Machine-learning estimates, not calculations

Crystal	Functional	Remark	Work of separation [J m-2]
P-4m2 InGaAs2(112) [zincblende (110)] on Cmcm TlI(010)	ML-estimated r2SCAN+rVV10	-	0.3
Fm-3m TaN(100) on Pm-3m ScPd3(100)	ML-estimated r2SCAN+rVV10	-	2.81
I-42d CuGaS2(101) on P-4m2 InGaP2(112) [zincblende (110)]	ML-estimated r2SCAN+rVV10	-	0.97
P6/mmm YCu5(10-10) on R-3m Tl2O(0001)	ML-estimated r2SCAN+rVV10	this method failed a lab check: work of separation	1.12
I4/mcm W2B(101) on P6/mmm HfB2(11-20)	ML-estimated r2SCAN+rVV10	-	5.39
I4/mcm Nb5Ge3(110) on P6222 NbSi2(10-11)	ML-estimated r2SCAN+rVV10	-	3.97
P63/mcm Ta5N6(0001) on R-3m TlBiTe2(0001)	ML-estimated r2SCAN+rVV10	this method failed a lab check: work of separation	1.43
Pm-3m YbIn(110) on I41md NbAs(103)	ML-estimated r2SCAN+rVV10	-	1.87
B-terminated Mo2B(001)/AgMg(110) interface	ML-estimated r2SCAN+rVV10	this method has passed no lab check, and failed one on pairs that react	2.67
Pm-3m HoMg(110) on P-3m1 MgO2H2(0001)	ML-estimated r2SCAN+rVV10	this method failed a lab check: work of separation	0.72
R-3m PtTe(0001) on Pnma YAlO3(110)	ML-estimated r2SCAN+rVV10	this method failed a lab check: work of separation	0.46
P4/mmm MnIr(112) on P63/mcm Hf5Ge3(10-10)	ML-estimated r2SCAN+rVV10	-	4.45
Fm-3m YH2(111) on Pm-3m Sr3SnO(100)	ML-estimated r2SCAN+rVV10	-	1.04
Im-3m W(110) on Pm-3m LaMg(100)	ML-estimated r2SCAN+rVV10	-	2.73
Cmcm Pd3Te2(010) on Fm-3m Co2FeAl(110)	ML-estimated r2SCAN+rVV10	-	2.7
P4/mmm MnIr(101) on Im-3m Ta(110)	ML-estimated r2SCAN+rVV10	-	4.84